{"compound": "LaAlO₃/NaTaO₃ (substrate: SrTiO₃(001))", "method": "an ML model of a dielectric-dependent hybrid + SOC", "remark": "this method failed a lab check", "conduction-band edge of NaTaO₃ above that of LaAlO₃ [eV]": -1.3}
{"compound": "In0.3125Ga0.6875Sb/In0.0625Al0.5Ga0.4375As0.6875Sb0.3125 on In0.5625Ga0.4375Sb(001)", "method": "ML-HSE06 + SOC", "remark": "this method failed a lab check", "valence-band edge of In₀.₃₁₂₅Ga₀.₆₈₇₅Sb above that of In₀.₀₆₂₅Al₀.₅Ga₀.₄₃₇₅As₀.₆₈₇₅Sb₀.₃₁₂₅ [eV]": 0.2}